Estimates from a network trained on simulations for known or invented materials (not first-principles results):

Within ML-r2SCAN, BaCaZnSn (space group F-43m, No. 216) is found to have an estimated smallest direct gap of 0.3 eV.
Within ML-HSE06, AcF3 (space group P6_3/mmc, No. 194) is found to have an estimated smallest direct gap of 9.1 eV.
Within ML-HSE06, ordered Ca0.25Sr0.75O (space group R-3, No. 148) is found to have an estimated smallest direct gap of 5.0 eV.
Within ML-r2SCAN+U, Ni2MnTi3(AsO4)6 (space group R3, No. 146) is found to have an estimated smallest direct gap of 1.5 eV.
V2O5 (space group P6_3/m, No. 176) was studied in ML-r2SCANh, where its estimated smallest direct gap equals 3.4 eV.
Within ML-r2SCAN+rVV10, K2Rb2SiCl10 (space group P-3m1, No. 164) is found to have an estimated smallest direct gap of 2.7 eV.
Within ML-r2SCAN+rVV10, C9H14GdN3O10 (space group P-1, No. 2) is found to have an estimated smallest direct gap of 4.1 eV.
H15C12N4Cl2O6F (space group P2_1/c, No. 14) was studied in ML-HSE06, where its estimated smallest direct gap equals 3.5 eV.
LiTlHgF6 (space group P42nm) was studied in ML-r2SCAN+U, where its estimated smallest direct gap equals 2.5 eV.
Within ML-r2SCAN, BiTa3O9 (space group P2_1/m, No. 11) is found to have an estimated smallest direct gap of 3.5 eV.
Within ML-HSE06, CsZnScCl6 (space group P-31c, No. 163) is found to have an estimated smallest direct gap of 5.5 eV.
Be3TeSe2 (space group Cc, No. 9) was studied in ML-r2SCAN+rVV10, where its estimated smallest direct gap equals 3.1 eV.